orthorhombic sodium magnesium molybdenum oxide Na2MgMoO4 [Pmn2_1, No. 31] by ML-r2SCAN+U → elastic constant (C33) 122 GPa
orthorhombic scandium molybdenum boride ScMoB4 [Pmma, No. 51] by ML-DFT-r2SCAN → elastic constant (C33) 478 GPa
orthorhombic intermetallic Pt5Mg4Al [Amm2, No. 38] by ML-DFT-r2SCAN → elastic constant (C33) 213 GPa
trigonal yttrium indium nitride Y2In3N5 [P31m, No. 157] by ML-DFT-r2SCAN → elastic constant (C33) 225 GPa
orthorhombic intermetallic Sr6CaPd [Amm2, No. 38] by ML-DFT-r2SCAN → elastic constant (C33) 23 GPa
orthorhombic intermetallic BaSrGaAl [Amm2, No. 38] by ML-DFT-r2SCAN → elastic constant (C33) 40 GPa
orthorhombic Pd2Mo3LuLiO12 [Ama2, No. 40] by ML-DFT-r2SCAN → elastic constant (C33) 183 GPa
CrRh4Al3 [Pmmm] by ML-DFT-r2SCAN → elastic constant (C33) 319 GPa
orthorhombic lanthanum copper sulfide La2CuS [Cmcm, No. 63] by ML-DFT-r2SCAN → elastic constant (C33) 102 GPa
Zr4TiAs3 [R-3] by ML-DFT-r2SCAN → elastic constant (C33) 216 GPa
Sr2InGa3 [Cm] by ML-DFT-r2SCAN → elastic constant (C33) 89 GPa
triclinic barium strontium beryllium oxide Ba2Sr2BeO5 [P-1, No. 2] by ML-DFT-r2SCAN → elastic constant (C33) 134 GPa